Rough figures, taken from calculations and perturbed at random.

Property: highest TS energy among impurity hops; system: vacancy-mediated S diffusion on the Si sublattice in 3C-SiC (F-43m, +1 charge state, unpaired electrons: 1); approximate HSE06 value: 2.19 eV.
The highest TS energy among impurity hops obtained with approximate r2SCAN for vacancy-mediated Mo diffusion on the Rh sublattice in fcc Rh (Fm-3m) is about 3.07 eV.
In approximate r2SCAN, the highest TS energy among impurity hops associated with vacancy-mediated Ta diffusion on the Ti sublattice in rock-salt TiN (Fm-3m) is 4.81 eV.
The approximate r2SCAN functional places the highest TS energy among impurity hops for vacancy-mediated Ga diffusion on the Al sublattice in corundum Al2O3 (R-3c, -3 charge state) at about 2.19 eV.
Entry for vacancy-mediated Al diffusion on the Ca sublattice in fluorite-type CaF2 (Fm-3m, -1 charge state): approximate r2SCAN highest TS energy among impurity hops = 1.42 eV.
Within the approximate r2SCAN approximation, the highest TS energy among impurity hops for vacancy-mediated In diffusion on the Au sublattice in fcc Au (Fm-3m) takes the value about 0.66 eV.
The predicted highest TS energy among impurity hops for Cu migration by the vacancy mechanism in CdTe (F-43m, zinc-blende, on Cd's site, paired with a vacancy of Cd, charge -3) (remark: The guest and the vacancy have formal charges of one sign, so they may repel, and be kept together only by the definition), using approximate HSE06, is about 0.8 eV.
Using approximate r2SCAN, we find that the highest TS energy among impurity hops for vacancy-mediated Mo diffusion on the Zr sublattice in rock-salt ZrN (Fm-3m) (remark: The lowest form has the vacancy as far from the guest as the definition allows, so they may repel, and be kept together only by the definition) is 4.3 eV.
The table lists the approximate r2SCAN highest TS energy among impurity hops for F migration by the vacancy mechanism in BeO (P63mc, wurtzite, on O's site, paired with a vacancy of O, charge +1) (remark: At the highest saddle the closed shell isn't the lowest electronic state) as about 4.6 eV.
